A fitted model's guesses for materials that may not exist (not first-principles results).

ML-r²SCAN+rVV10 gives CaLaAuTe3 (space group Cmcm) a shear modulus of 14.6 GPa.
ML-r2SCAN gives Eu2O2(SO4) (space group C2/c) a shear modulus of 50 GPa.
ML-r2SCAN predicts that LaAg4Al2 (space group I4/mmm) has a shear modulus of 30.8 GPa.
ML-r2SCAN gives RbAuBr3 (space group Pm-3m) a shear modulus of 12.0 GPa.